Predictions of a model fitted to DFT for real and hypothetical materials (not calculations).

Calculations on the Y<sub>2</sub>TeSe<sub>2</sub> (01-111) surface (R-3m) with ML-r2SCAN+rVV10 yield a height of occupied surface states above the valence-band maximum (VBM) of 0.158 eV.

Calculations on the (12-3) surface of Zr3Ti3B8O24 (P1) with ML-r2SCAN yield a height of occupied surface states above the valence-band maximum (VBM) of 0.59 eV.

With ML-r2SCAN, we obtain for the (10-11) surface of La3InO6 (R-3) a height of occupied surface states above the valence-band maximum (VBM) of 0.55 eV.

With ML-r2SCAN, we obtain for a (10-10) slab of BeS (beryllium sulfide) (P6<sub>3</sub>mc) a height of occupied surface states above the valence-band maximum (VBM) of 0.467 eV.

Calculations on the BaCa<sub>2</sub>(SiO<sub>3</sub>)<sub>2</sub>F<sub>2</sub> (111) surface (Cmcm) with ML-r2SCAN yield a height of occupied surface states above the valence-band maximum (VBM) of 0.412 eV.

Calculations on the (10-10) surface of NdMg4Ru2H13 (P63/mmc) with ML-r2SCAN yield a height of occupied surface states above the valence-band maximum (VBM) of 0.111 eV.

Calculations on the LaMgSi<sub>2</sub>BiO<sub>8</sub> (100) surface (P-1) with ML-r2SCAN yield a height of occupied surface states above the valence-band maximum (VBM) of 0.375 eV.

With ML-r2SCAN+rVV10, we obtain for a (221) slab of SrCl<sub>2</sub> (strontium chloride) (P4<sub>2</sub>/mnm) a height of occupied surface states above the valence-band maximum (VBM) of 0.308 eV.

With ML-r2SCAN, we obtain for the Mg<sub>2</sub>Sn<sub>2</sub>SbP<sub>3</sub> (20-1) surface (C2) a height of occupied surface states above the valence-band maximum (VBM) of 0.303 eV.

Calculations on the (10-12) surface of SnNiPdF6 (P-31c) with ML-r2SCAN+U yield a height of occupied surface states above the valence-band maximum (VBM) of 0.187 eV.

Calculations on a (001) slab of Zn<sub>3</sub>(AsO<sub>4</sub>)<sub>2</sub> (zinc arsenate) (P2<sub>1</sub>/c) with ML-r2SCAN+U yield a height of occupied surface states above the valence-band maximum (VBM) of 0.293 eV.

With ML-r2SCAN+rVV10, we obtain for the K<sub>2</sub>NaGaP<sub>2</sub> (101) surface (Ibam) a height of occupied surface states above the valence-band maximum (VBM) of 0.146 eV.

Calculations on a (111) slab of Gd<sub>2</sub>Si<sub>2</sub>O<sub>7</sub> (gadolinium pyrosilicate) (C2/m) with ML-r2SCAN yield a height of occupied surface states above the valence-band maximum (VBM) of 0.241 eV.

Calculations on the Cd<sub>8</sub>S<sub>7</sub>Se (210) surface (F-43m) with ML-r2SCAN+rVV10 yield a height of occupied surface states above the valence-band maximum (VBM) of 0.61 eV.

Calculations on the (101) surface of ZrGeP2O9 (I41/a) with ML-r2SCAN yield a height of occupied surface states above the valence-band maximum (VBM) of 1.09 eV.

Calculations on the (10-10) surface of Ca3B3SbSi2O14 (P321) with ML-r2SCAN yield a height of occupied surface states above the valence-band maximum (VBM) of 1.26 eV.